Zr4YC4N (I4/mmm, No. 139)
functional: ML-PBEsol
shear modulus G: 166 GPa

SnHfS3 (Pnma, No. 62), Sn-site vanadium, in the growth environment that most promotes this defect
functional: ML-r²SCAN+rVV10 with HSE06 band edges
remark: further charges may be stable
defect formation energy with EF halfway between the VBM and CBM: 1.10 eV